Estimated by a model fitted to DFT

SiGe(110) (F4̄3m) deposited on Ga₂AsP(112) (P4̄m2) [zincblende (110)] was studied in surrogate r2SCAN+rVV10, where its ideal work of separation (W_sep) equals 2.47 J/m².